# Approximate values from a learned model for real and hypothetical materials (not first-principles results)

According to ML-r2SCAN with HSE06 band edges, a MnSi/diamond(111) stack (remark: this method failed a lab check) has a Schottky barrier Φ_n of 4.28 eV. According to ML-r2SCAN with HSE06 band edges, a TiAl2/CdTe(001) stack (remark: this method failed a lab check) has a Schottky barrier Φ_n of 0.39 eV. According to ML-r2SCAN with HSE06 band edges, a RhPb2/Ge(110) stack (remark: this method failed a lab check) has a Schottky barrier Φ_n of 0.63 eV. At the ML-r2SCAN with HSE06 band edges level, a TaAl3/InAlAs2(110) stack (remark: this method failed a lab check) shows a Schottky barrier Φ_n of 0.38 eV. According to ML-r2SCAN with HSE06 band edges, Zn on 6H-SiC(0001) (remark: this method failed a lab check) has a Schottky barrier Φ_n of 1.17 eV. According to ML-r2SCAN with HSE06 band edges, Y5Sn3 on SiGe(110) (remark: this method failed a lab check) has a Schottky barrier Φ_n of 0.55 eV. According to ML-r2SCAN with HSE06 band edges, YTe on SiGe(001) (remark: this method failed a lab check) has a Schottky barrier Φ_n of 0.54 eV. According to ML-r2SCAN with HSE06 band edges, a V3Pd/c-BN(001) stack (remark: this method failed a lab check) has a Schottky barrier Φ_n of 3.32 eV. At the ML-r2SCAN with HSE06 band edges level, a ScAg/6H-SiC(000-1) stack (remark: this method failed a lab check) shows a Schottky barrier Φ_n of 1.14 eV. At the ML-r2SCAN with HSE06 band edges level, a Mo2B/α-Ga2O3(0001) stack (remark: this method failed a lab check) shows a Schottky barrier Φ_n of 0.58 eV. At the ML-r2SCAN with HSE06 band edges level, a WRh3/H-terminated diamond(100) stack (remark: this method failed a lab check) shows a Schottky barrier Φ_n of 4.75 eV. According to ML-r2SCAN with HSE06 band edges, RuAl on 6H-SiC(000-1) (remark: this method failed a lab check) has a Schottky barrier Φ_n of 1.87 eV.